A fitted model's guesses for real and hypothetical materials (not calculations)

We ran ML-HSE06 + SOC on In0.5625Al0.4375As/In0.75Al0.25P on GaAs(110) (remark: this method failed a lab check) and found that its ΔEc (In0.75Al0.25P relative to In0.5625Al0.4375As) is 0.19 eV. We ran ML-r2SCAN+rVV10 on P-6m2 MoP(10-10) on an I-42d MgGeAs2(001) substrate (remark: this method failed a lab check) and found that its work of separation per unit area is 1.60 J/m². We ran ML-r2SCAN with HSE06 band edges on La3In on an AlN(0001) substrate (remark: this method failed a lab check) and found that its electron Schottky barrier is 2.36 eV. When the Pt(110)/MoTe2 monolayer contact is calculated with ML-r2SCAN+rVV10, the unrelaxed work of separation W_sep is 1.77 J/m². We ran ML-r2SCAN with HSE06's shift on amorphous Si68P22Zn6Y4 oxide (remark: a learned potential made the glass; this method failed a lab check) and found that its predicted Tauc gap is 6.81 eV. When ZnBi2O4 (C2/m, monoclinic) is calculated with ML-r2SCAN and r2SCAN+rVV10, the high-frequency dielectric constant ε∞ is 5.53. When CaBiVO5 (P-1, triclinic) is calculated with ML-DFT (r2SCAN) (remark: without LO-TO splitting), the top zone-centre optical mode is 893 cm⁻¹. When an I dopant on a Se site (I_{Se}) in ordered LiAlTe0.5Se1.5 (C2, monoclinic) (in the growth that favours it most) is calculated with ML-r2SCAN with HSE06 band edges (remark: further charges may be stable), the ΔHf (EF = E_VBM + Eg/2) is 0.88 eV. We ran ML-r2SCAN+rVV10 with HSE06 band edges on the P-4m2 AlInAs2(100) [zincblende (110)]/Pm-3m SrTiO3(110) heterojunction, lattice match 2 and found that its ΔEv (AlInAs2 relative to SrTiO3) is 3.15 eV. When Ti6C5Sb (P-3m1, trigonal) is calculated with ML-DFT (r2SCAN), the bulk modulus is 204 GPa. When glassy S64Sb10Si12Te14 is calculated with ML-r2SCAN+D3 (remark: a learned potential made the glass), the energy of formation is -0.28 eV per atom. When In2(SeO3)3·3H2O (R3c) is calculated with ML-DFT (r2SCAN), the electron effective mass is 1.66 m_0. We ran ML-DFT (r2SCAN) on ScMgRhAu (F-43m) and found that its predicted electronic band gap is 0.00 eV. When SrTi4Hg2SO13 (P2_1/m, monoclinic) is calculated with ML-DFT (r2SCAN), the ΔEf is -2.52 eV per atom. When antisite N on the Te sublattice (N_{Te}) in ThHfN2Te (Pmmm, orthorhombic) (in the growth that favours it most) is calculated with ML-r2SCAN with HSE06 band edges (remark: further charges may be stable), the ΔHf (EF = E_VBM + Eg/2) is 2.75 eV. We ran ML-r2SCAN+rVV10 on NpBiPbSeBr7 (Imm2, orthorhombic) (at 300 K) and found that its κL (isotopically pure) is 0.37 W/m·K. We ran ML-r2SCAN+rVV10 with HSE06 band edges on the Pd(100)/MoS2 monolayer contact (remark: this method failed a lab check) and found that its electron Schottky barrier is 0.94 eV. We ran ML-r2SCAN+rVV10 on Rb3SnCl6 (R-3, rhombohedral) and found that its ΔEf is -1.87 eV per atom. We ran ML-r2SCAN+rVV10 on Pm-3m MgAg(100) on a P4_2/nmc ZrO2(100) substrate (remark: this method failed a lab check) and found that its work of separation per unit area is 1.30 J/m². When a dilute La solute in body-centered tetragonal In is calculated with ML-DFT (r2SCAN), the heat of solution ΔH_sol from the pure element is -1.88 eV. When glassy Ga7Ge3Sb3Se87 is calculated with ML-r2SCAN+D3 (remark: a learned potential made the glass), the energy of formation is -0.05 eV per atom. When the Pt3Sn(111)–Fe2P-type Pd2Si(11−21) interface is calculated with ML-r2SCAN+rVV10 (remark: this method failed a lab check), the interface separation energy is 3.02 J/m². We ran ML-DFT (r2SCAN) on TlNi6Ga (P4/mmm, tetragonal) and found that its bulk modulus is 173 GPa. We ran an ML model of a dielectric-dependent hybrid + SOC on SrHfO3/KTaO3 on Sr0.5Pb0.5Zr0.75Ge0.25O3(001) (remark: this method failed a lab check) and found that its ΔEc (KTaO3 relative to SrHfO3) is -2.36 eV. When a dilute Y solute in Sn (I4_1/amd, tetragonal) is calculated with ML-DFT (r2SCAN), the heat of solution ΔH_sol from the pure element is -1.18 eV. We ran ML-hybrid DFT (HSE06) on a Mg dopant on an Al site (Mg_{Al}) in Sr2AlGeP (P2_1/m, monoclinic) (remark: further charges may be stable) and found that its acceptor ionization energy (-1/0) is 0.00 eV. We ran ML-DFT (r2SCAN) on Th4Si2Tc12N7 (P2/m, monoclinic) and found that its electrical resistivity at 300 K is 65 μΩ·cm. When Ba4LiU3O12 (C2/m, monoclinic) is calculated with ML-r2SCAN+U, the ΔEf is -3.41 eV per atom. We ran ML-RPBE on a (010) slab of ZrPt2 (Cmmm, orthorhombic) and found that its E_ads(H) from RPBE is -0.20 eV. We ran ML-r2SCAN, quasi-harmonic to first order on AgAu4Zn5 (P4/mmm, tetragonal) and found that its average linear CTE at room temperature (r2SCAN) is 20.5 10⁻⁶/K. We ran ML-DFT (r2SCAN) on Th3TiP3N (I-4m2, tetragonal) and found that its bulk modulus is 118 GPa. We ran ML-DFT (r2SCAN) on ordered Cs0.75Rb0.25LaO2 (P6_3/mmc, hexagonal) and found that its directionally averaged lattice thermal conductivity κl at room temperature for a monoisotopic composition (Peierls–Boltzmann equation, r2SCAN) is 2.38 W/m·K.